1. ZrFe2Sn2Ru3 (Pmmn): ML-r²SCAN bulk modulus K 185 GPa
2. Zr2AlN (P63/mmc): ML-r²SCAN bulk modulus K 150 GPa
3. SrCoIn (Pnma): ML-r²SCAN+rVV10 bulk modulus K 45.8 GPa
4. VCr5 (Cmmm): ML-r²SCAN bulk modulus K 105 GPa
5. Y6Rh2In (Immm): ML-r²SCAN bulk modulus K 63 GPa
6. Y3Pd7P4 (C2/m): ML-r²SCAN bulk modulus K 143 GPa
7. Zr3Os3TiLi2 (P-62m): ML-r²SCAN bulk modulus K 156 GPa
8. Cd2CeTaO6 (C2/m): ML-r²SCAN+U bulk modulus K 143 GPa
9. Sn3Mo12PtO38 (P-3m1): ML-r²SCAN+rVV10 bulk modulus K 42.4 GPa
10. IrPtCuGa (F-43m): ML-r²SCAN bulk modulus K 236 GPa
11. La4Si2BiTe3 (P63/mmc): ML-r²SCAN bulk modulus K 52 GPa
12. DyYO2S (P3m1): ML-r²SCAN bulk modulus K 131 GPa